Neural-network predictions for real and hypothetical materials (not calculations).

When a (101)-oriented tetragonal HfO2 surface (space group I41/amd) is calculated with an ML model of the study of adsorption in HSE06 (starting from r2SCAN's structures), the adsorption energy E_ads of CO calculated with the HSE06 hybrid functional is -0.16 eV.
We ran an ML model of the study of adsorption in HSE06 (starting from r2SCAN's structures) on a (301)-oriented tetragonal Fe2YbSi2 surface (space group I4/mmm) and found that its E_ads(O) from HSE06 is -1.35 eV.
When the (10-14) surface of NaLa5Zn6Si3Te20 (space group R-3c) is calculated with an ML model of the study of adsorption in HSE06+D4 (starting from r2SCAN's structures), the ΔE_ads of O (HSE06-D4) is 0.07 eV.
We ran ML-RPBE on a (120)-oriented orthorhombic IrRhAs surface (space group Amm2) and found that its RPBE-calculated hydrogen adsorption energy ΔE_H* is -0.53 eV.